Q: What does ML-r2SCAN with HSE06's shift give for amorphous As9Sn21Ge17Se53 (remark: a learned potential made the glass; this method failed a lab check)?
A: The predicted optical band gap E<sub>g</sub> from the Tauc plot is 1.1 eV.